Neural-network predictions for possibly hypothetical materials (not calculations)

Crystal; Theory; Remark; Ideal work of separation with unrelaxed surfaces [J m⁻²]
crystalline Cr3W on amorphous Al2O3; ML-r2SCAN meta-GGA; a learned potential made the glass; 2.78
crystalline Mo3WN4 on amorphous Al2O3; ML-r2SCAN meta-GGA; a learned potential made the glass; 1.68
interface between Pd3Al and ZrO2; ML-r2SCAN meta-GGA; a learned potential made the glass; 1.27
interface between crystalline W3Ti and Al2O3; ML-r2SCAN meta-GGA; a learned potential made the glass; 3.02
interface between W3Mn and HfSiO4; ML-r2SCAN meta-GGA; a learned potential made the glass; 1.84
interface between Zr3Be and Al2O3; ML-r2SCAN meta-GGA; a learned potential made the glass; 3.59
interface between GaSi and Al2O3; ML-r2SCAN meta-GGA; a learned potential made the glass; 1.23
interface between largely disordered La3Mo and Al2O3, with 4.5 O/nm² at the interface; ML-r2SCAN meta-GGA; a learned potential made the glass; 3.22